* R-3m KNdS2(10-14)/P4mm BaTiO3(110): ML-r2SCAN+rVV10 with HSE06 band edges (remark: 4f levels left out) ΔE_v (KNdS2 relative to BaTiO3) 1.9 eV